Learned estimates of DFT results for real and hypothetical materials (not first-principles results).

We ran ML-r2SCAN+rVV10 on the V(Cu)⁰ defect in orthorhombic Ba1 Cu2 Te2 (space group Pnma) (Cu-rich) and found that its E_f is -0.35 eV.
We ran ML-HSE on Si₁₉.₆Sc₁₂.₄Y₈O₄₀.₈N₁₉.₂ glass (remark: a learned potential made the glass) and found that its predicted bandgap energy with band tails included is 4.27 eV.
We ran ML-r²SCAN on rhombohedral In24 S48 Sc7 Y1 (space group R3) and found that its electronic contribution to the dielectric constant from r2SCAN is 7.48.
We ran ML-HSE06 + spin-orbit coupling on InP₀.₃₇₅As₀.₆₂₅/Ga₀.₆₂₅In₀.₃₇₅As on a (001) GaSb substrate (remark: this method failed a lab check) and found that its valence-band offset (first layer minus the second layer) is -0.30 eV.
We ran ML-r2SCAN, quasi-harmonic to first order on trigonal Bi4 Hf4 La1 N2 Ti1 (space group P3m1) and found that its mean linear thermal expansion coefficient at room temperature from r2SCAN is 10.0 ppm/K.
When Ti3Ta2Mo3 (space group Immm) is calculated with ML-r²SCAN, the formation energy per atom is -0.08 eV atom⁻¹.
When a KI(110) [Fm3̄m]/SiS₂(100) [Ibam] junction is calculated with ML-r2SCAN+rVV10 (remark: this method failed a lab check), the ideal work of separation (W_sep) is 0.12 J m⁻².
When amorphous Ti84Nb16 oxide is calculated with ML-r2SCAN+rVV10 (remark: a learned potential made the glass), the formation energy relative to the pure elements is -3.21 eV atom⁻¹.
We ran ML-r²SCAN on the Mo(Zn) alloy at 850 K and found that its grain boundary segregation free energy is -0.54 eV.
We ran ML-r²SCAN on the orthorhombic In2 Sc1 V1 (001) surface (space group Pmma) and found that its surface formation energy is 0.98 J m⁻².
We ran ML-r²SCAN on cubic Ag2 Au4 In1 (space group F4̄3m) and found that its ħω_p is 6.51 eV.
We ran ML-r²SCAN on VCoSi deposited on CdZnTe₂(110) and found that its γ_int is 1.86 J m⁻².
When SiO₂(100) [I4̄2d]/Ca₄Bi₂O(001) [I4/mmm] is calculated with ML-r2SCAN+rVV10 with HSE06 band edges, the valence-band offset (film minus the substrate) is -5.49 eV.
When a ZnSe(100) [F4̄3m]/InBi(001) [P4/nmm] junction, lattice match 2 is calculated with ML-r2SCAN+rVV10 (remark: this method failed a lab check), the ideal work of separation (W_sep) is 0.47 J m⁻².
We ran ML-r2SCAN+rVV10 with HSE06 band edges on Mg₂Sn(111) [Fm3̄m] contacted by ZrN(100) [Fm3̄m] (remark: this method failed a lab check) and found that its Schottky barrier Φ_n is -0.17 eV.
We ran ML-r²SCAN on glassy cobalt-tantalum-boron (84 at.% Co, 7 at.% Ta and 9 at.% B) (remark: a learned potential made the glass) and found that its density ρ is 9.66 g/cm^3.
We ran ML-HSE on the orthorhombic Au1 S4 Ta1 Tl2 (311) surface (space group Fddd) (from the bulk band edges) and found that its VBM depth below vacuum is 5.81 eV.
We ran ML-r²SCAN on tetragonal B2 Pu1 S4 (space group I4₁/a) and found that its conduction-band effective mass is 8.0 m_0.
When CaTe2 (space group Pa-3) is calculated with ML-HSE, the predicted energy band gap is 2.41 eV.
We ran ML-r2SCAN with hybrid band edges on amorphous Si0.6Zr0.4O2 on InAs (remark: a learned potential made the glass; this method failed a lab check) and found that its conduction band offset (insulator relative to the semiconductor) is 4.11 eV.
When Mg5Te3Se2 (space group I-4m2) is calculated with ML-HSE06 with spin-orbit coupling where it matters, averaged at 300 K, over all directions, the average hole effective mass (HSE06) is 0.93 m_0.
When an isolated Mn impurity in hexagonal Pt (space group P6₃/mmc) is calculated with ML-r²SCAN, the solution energy relative to the elemental solute is -2.09 eV.
We ran ML-HSE on trigonal Fe6 O19 P4 (space group P3̄1m) and found that its predicted energy band gap is 3.49 eV.
We ran ML-HSEsol on NaAu4I4Cl (space group I212121) and found that its total (electronic + ionic) dielectric constant is 5.76.